Approximate values from a learned model

When a film of Mo(110) on IrO2(100) is calculated with ML-r2SCAN+rVV10 (remark: this method failed a lab check), the work of separation is 4.8 J/m². When a film of In(101) on KBr(110) is calculated with ML-r2SCAN+rVV10 (remark: this method failed a lab check), the work of separation is 0.3 J/m². We ran ML-r2SCAN+rVV10 on a film of TiN(001) on Al-terminated LiAlO2(101) (remark: this method failed a lab check) and found that its work of separation is 1.8 J/m². When a film of Cu(001) on Sn-terminated CaSnO3(010) is calculated with ML-r2SCAN+rVV10 (remark: this method failed a lab check), the work of separation is 1.7 J/m². We ran ML-r2SCAN+rVV10 on Re(0001) on MoB2(10−14) (rhombohedral MoB2 structure) (remark: this method failed a lab check) and found that its work of separation is 4.5 J/m². We ran ML-r2SCAN+rVV10 on a film of Cu3Au(111) on HfGeO4(112) (remark: this method failed a lab check) and found that its work of separation is 1.5 J/m². When a film of Ce(001) on LaScO3(010) is calculated with ML-r2SCAN+rVV10 (remark: this method failed a lab check), the work of separation is 2.1 J/m². We ran ML-r2SCAN+rVV10 on a film of Re(0001) on RuO2(110) (remark: this method failed a lab check) and found that its work of separation is 3.0 J/m². When a film of Pt3Sn(111) on PbWO4(101) is calculated with ML-r2SCAN+rVV10 (remark: this method failed a lab check), the work of separation is 0.6 J/m². We ran ML-r2SCAN+rVV10 on a film of Pd(001) on AlN(11−20) (remark: this method failed a lab check) and found that its work of separation is 2.3 J/m². When a film of Pb(111) on VC(110) is calculated with ML-r2SCAN+rVV10 (remark: this method failed a lab check), the work of separation is 2.0 J/m². We ran ML-r2SCAN+rVV10 on Pd(001) on Nb2O5(110) (B-type pentoxide structure) (remark: this method failed a lab check) and found that its work of separation is 1.2 J/m².